Approximate values from a learned model for known or invented materials

ML-r²SCAN run on Ti3Pd4Sn2 (space group P-3m1) finished: R at λ = 633 nm = 49.7 %
ML-r²SCAN run on AgZn2BS4 (space group I-4) finished: electronic polarizability volume = 21.7 Å³ per formula unit
ML-r²SCAN run on Fr3Rb7Sr3PdF20 (space group P4/mbm) finished: density = 4.63 g cm⁻³
ML-r2SCAN+rVV10 run on SiCN:H glass (24 at.% Si, 13 at.% C, 21 at.% N and 42 at.% H, 1.964 g/cc) (remark: a learned potential made the glass) finished: bond length averaged over all bonds = 1.778 Å
ML-r2SCAN+rVV10 shifted to the HSE06 gap run on Sb2S3 (space group P2) finished: refractive index at a wavelength of 589 nm = 3.31
ML-r²SCAN run on CaSiN3 (space group C2/m) finished: mean vibrational frequency = 500 1/cm
ML-r²SCAN run on BeSi3Ag2Se3S2 (space group Fmm2) finished: mean vibrational frequency = 229 1/cm
ML-r2SCAN+U run on CaYCr3BiP2O15 (space group P-31c) finished: P-wave velocity VP = 6.91 km/s
ML-r²SCAN run on Ba2Pd5B4 (space group Fmmm) finished: elastic tensor component C44 = 43.6 GPa
ML-r²SCAN run on non-crystalline FeSrP (atomic ratio Fe:Sr:P = 58:20:22) (remark: a learned potential made the glass) finished: ⟨CN⟩ = 10.6
ML-r²SCAN run on Cu3TaTeS3 (space group R3m), absolute temperature 300 K finished: median vg of heat-carrying phonons = 1.92 km/s
ML-r2SCAN + spin-orbit coupling run on RaSr2CaSi2O8 (space group P-3m1) finished: spin splitting of the conduction band = 0.0 meV
ML-r²SCAN run on Mg2Ga7Fe14Sn (space group Cmmm) finished: ρ·λ = 18.7 ×10⁻¹⁶ Ω m²
ML-r2SCAN+rVV10 with HSE06 band edges run on Fd-3m Ge(111)/P63/m PrBr3(10-10) (remark: 4f levels left out) finished: electron barrier from PrBr3 into Ge = -0.74 eV
ML-r²SCAN run on Hf6RhSn2 (space group P-62m) finished: density of states at the Fermi energy = 0.64 per eV per atom
ML-r²SCAN run on Ni3TeO6 (space group R-3) finished: elastic tensor component C33 = 281 GPa